Estimates for ideal, clean interfaces

Q: What does ML-r2SCAN+rVV10 give for Ru (10-11) [P63/mmc] deposited on MgSb2O6 (100) [P42/mnm] (remark: this method failed a lab check: work of separation)?
A: The work of interfacial separation is 2.4 J/m^2.

Q: What does ML-r2SCAN+rVV10 give for Y2C3 (110) [I-43d] deposited on Ir (111) [Fm-3m]?
A: The work of interfacial separation is 3.5 J/m^2.

Q: What does ML-r2SCAN+rVV10 give for Y5Si3 (0001) [P63/mcm] deposited on Sb2TeSe2 (0001) [R3m] (remark: this method failed a lab check: work of separation)?
A: The work of interfacial separation is 2.3 J/m^2.

Task: estimate the ML-r2SCAN+rVV10 result for YPt3 (100) [Pm-3m] deposited on Ac (100) [Fm-3m].
Answer: work of interfacial separation 4.1 J/m^2